Surrogate-model predictions

We ran ML-r2SCAN+rVV10 on a hexagonal Ta4AlC3 (0001)/orthorhombic GeS (100) stack (remark: this method failed a lab check: work of separation) and found that its work of separation is 2.89 J/m^2.

When an Os (0001) coating on CrB-structured NbB (111) is calculated with ML-r2SCAN+rVV10 (remark: this method has passed no lab check, and failed one on pairs that react), the work of separation is 5.34 J/m^2.

We ran ML-r2SCAN+rVV10 on a tetragonal CuAlS2 (110)/cubic LiCl (100) stack and found that its work of separation is 0.42 J/m^2.

We ran ML-r2SCAN+rVV10 on a tetragonal Hf2Si (101)/tetragonal Ga2Te5 (101) stack (remark: this method failed a lab check: work of separation) and found that its work of separation is 2.25 J/m^2.

We ran ML-r2SCAN+rVV10 on Hf(0001) on Sr-ended SrMoO3(001) (cubic perovskite structure) (remark: this method has passed no lab check, and failed one on pairs that react) and found that its work of separation is 1.77 J/m^2.

When a trigonal MgBr2 (0001)/orthorhombic AlInN2 (010) [wurtzite (10-10)] stack is calculated with ML-r2SCAN+rVV10, the work of separation is 0.34 J/m^2.

We ran ML-r2SCAN+rVV10 on a cubic Ir3Ge7 (100)/B27-TiB (001) stack and found that its work of separation is 3.62 J/m^2.

When a cubic LuPd (100)/rhombohedral InSe (0001) stack is calculated with ML-r2SCAN+rVV10 (remark: this method failed a lab check: work of separation), the work of separation is 2.2 J/m^2.

We ran ML-r2SCAN+rVV10 on P6/mmm YCu5(10-10) on I4/mmm Pa(110) and found that its work of separation is 3.25 J/m^2.

We ran ML-r2SCAN+rVV10 on a tetragonal Zr3Ge (100)/hexagonal Zr (0001) stack and found that its work of separation is 3.34 J/m^2.

We ran ML-r2SCAN+rVV10 on a tetragonal Ti5Te4 (110)/tetragonal Mo3B2 (110) stack and found that its work of separation is 2.24 J/m^2.

When P42/nmc ZrO2(001) on R-3m TlBiS2(01-12) is calculated with ML-r2SCAN+rVV10, the work of separation is 0.62 J/m^2.

We ran ML-r2SCAN+rVV10 on I4/mcm Mo5Si3(110) on Pnma TiSi(001) and found that its work of separation is 3.46 J/m^2.

When a tetragonal MoO2 (100)/orthorhombic LaGaO3 (110) stack is calculated with ML-r2SCAN+rVV10 (remark: this method failed a lab check: work of separation), the work of separation is 1.59 J/m^2.

When a bcc W (110)/tetragonal TaMoN (001) stack is calculated with ML-r2SCAN+rVV10, the work of separation is 2.82 J/m^2.

We ran ML-r2SCAN+rVV10 on a hexagonal SrPd5 (11-21)/rhombohedral LiPb (10-11) stack and found that its work of separation is 2.22 J/m^2.

We ran ML-r2SCAN+rVV10 on R-3m CsICl2(01-12) on Fm-3m Rb2S(111) and found that its work of separation is 0.21 J/m^2.

We ran ML-r2SCAN+rVV10 on C2/m CoGe(001) on Pm-3m CuAu3(100) and found that its work of separation is 2.92 J/m^2.

When P-3m1 Ni2In3(10-10) on P-3m1 Ti2O(0001) is calculated with ML-r2SCAN+rVV10, the work of separation is 3.9 J/m^2.

We ran ML-r2SCAN+rVV10 on P63/mmc AlTi4N3(0001) on Fm-3m MgO(100) (remark: this method failed a lab check: work of separation) and found that its work of separation is 0.84 J/m^2.

We ran ML-r2SCAN+rVV10 on an orthorhombic CrB (010)/tetragonal SmSF (001) stack (remark: this method failed a lab check: work of separation) and found that its work of separation is 2.01 J/m^2.

When a tetragonal HfSiS (001)/monoclinic NbAs2 (10-1) stack is calculated with ML-r2SCAN+rVV10, the work of separation is 0.62 J/m^2.

When Fm-3m Ca(110) on P6/mmm YbSi2(11-21) is calculated with ML-r2SCAN+rVV10, the work of separation is 2.23 J/m^2.

When a fcc Pd (111)/tetragonal TaO2 (100) stack is calculated with ML-r2SCAN+rVV10, the work of separation is 2.14 J/m^2.

When a cubic YIr2 (111)/bcc Nb (111) stack is calculated with ML-r2SCAN+rVV10, the work of separation is 4.5 J/m^2.

We ran ML-r2SCAN+rVV10 on an orthorhombic LaAsTe (101)/rhombohedral CaGa2As2 (11-20) stack and found that its work of separation is 0.64 J/m^2.

We ran ML-r2SCAN+rVV10 on Hf(0001) on MgSiN2(100) (β-NaFeO2 structure) (remark: this method failed its lab check) and found that its work of separation is 2.73 J/m^2.

We ran ML-r2SCAN+rVV10 on an orthorhombic Cu2SnTe3 (101)/orthorhombic Fe3Al2Si4 (010) stack and found that its work of separation is 1.94 J/m^2.

We ran ML-r2SCAN+rVV10 on a tetragonal TaTe4 (100)/cubic RuGe (100) stack (remark: this method failed a lab check: work of separation) and found that its work of separation is 1.3 J/m^2.

When P63/mmc Co(10-10) on P-3m1 TiSe2(0001) is calculated with ML-r2SCAN+rVV10, the work of separation is 1.29 J/m^2.

We ran ML-r2SCAN+rVV10 on a fluorite-type NiSi2 (110)/monoclinic InTaO4 (110) stack (remark: this method failed a lab check: work of separation) and found that its work of separation is 1.37 J/m^2.

When an orthorhombic Cu2GeTe3 (010)/cubic NaF (100) stack is calculated with ML-r2SCAN+rVV10 (remark: this method failed a lab check: work of separation), the work of separation is 0.2 J/m^2.